Properties predicted by machine learning for possibly hypothetical materials (not first-principles results):

With ML-r²SCAN+rVV10, we obtain for two-layer CaMgP2Se6 (remark: this method failed a lab check) a work of separation W_sep of 0.222 J/m2.
With ML-r²SCAN+rVV10, we obtain for bilayer NbBr2 (remark: this method failed a lab check) a work of separation W_sep of 0.231 J/m2.